Learned estimates of DFT results (not simulated directly).

Sr0.5Pb0.5HfO3/BaHf0.75Ge0.25O3 on CaTiO3(001)
functional: an ML model of a dielectric-dependent hybrid+SOC
remark: this method failed a lab check
conduction-band offset (second layer minus the first layer): 0.89 eV

Gd2UHfO8 (Pmm2), Li on Gd's site
functional: ML-hybrid DFT (HSE06)
remark: further charges may be stable
acceptor level (0/−) above E_v: 0.80 eV

Co4Pt (#198)
functional: ML-DFT (r2SCAN)
G-modulus: 77 GPa

gadolinium hexaboride/4H-SiC(0001) metal-semiconductor junction
functional: ML-DFT (r2SCAN)
interfacial energy γ: 2.26 J/m²

double-layer Ta2GeTe4
functional: ML-r2SCAN+rVV10
remark: this method failed a lab check
separation work: 0.338 J/m²

Be3SiO4 (#21), As substituting for O
functional: ML-hybrid DFT (HSE06)
remark: further charges may be stable
acceptor level (0/−) above E_v: 1.44 eV

La3BeCN2 (#123)
functional: ML-DFT (r2SCAN)
incompressibility: 113 GPa

LiSrNi (#189)
functional: ML-DFT-PBEsol
ρ(300 K): 39.4 μΩ-cm